Compound  Symmetry  Case  Functional  Remark  Result
YLaBr$_2$Cl$_4$  R32, No. 155  -  ML-HSE06  -  estimated bandgap energy 5.7 eV
interface of In$_{0.625}$Al$_{0.0625}$Ga$_{0.3125}$P with In$_{0.0625}$Al$_{0.8125}$Ga$_{0.125}$P, coherently strained to (001)-oriented In$_{0.3125}$Al$_{0.6875}$As  -  -  ML-HSE06+SOC  this method failed a lab check  conduction band step from the first layer to the second layer -0.2 eV
InCdRbBr$_6$  P312, No. 149  -  ML-r2SCAN+rVV10  -  hole eff. mass 7 m0
cubic MnO(100) on an orthorhombic BaSi$_2$O$_5$(100) substrate  -  -  ML-r2SCAN+rVV10  this method failed a lab check  work of separation W$_{sep}$ 0.5 J/m^2
TiBiSbO$_6$  P-31c, No. 163  -  ML-r2SCAN  -  formation enthalpy -2.1 eV per atom
AlLaBa$_2$S$_5$  Cmc2$_1$, No. 36  neutral S monovacancy (V$_\text{S}$), S-rich chemical potentials  ML-r2SCAN  -  E$_{form}$ 4.0 eV
Zn$_3$N$_2$  P6$_3$/mmc, No. 194  (11-20)-oriented surface, from the bulk band edges  ML-r2SCAN  -  ionization potential (IP) 4.5 eV
Hf$_{0.38}$Zr$_{0.36}$Al$_{0.26}$O$_{1.87}$ glass  -  -  ML-r2SCAN with HSE06's shift  a learned potential made the glass; this method failed a lab check  estimated band gap energy by the Tauc method 5.3 eV
Ta(110) on TiO2-ended BaTiO3(001) (cubic perovskite structure)  -  -  ML-r2SCAN+rVV10 with HSE06 band edges  -  n-type SBH 0.0 eV
BiCaVO5  P-1  Bi and Ca on each other's sites, charge: 0  ML-r2SCAN+U  -  total energy change on exchanging the positions of two nearby atoms 1.0 eV
MgO$_2$  P4$_1$22, No. 91  -  ML-HSE06, on the structure from r2SCAN  -  optical dielectric constant ε$_∞$ calculated with HSE06 2.7
1L HfSe$_2$/TaS$_2$  -  -  ML-r2SCAN+rVV10  -  rigid work of separation 0.3 J/m^2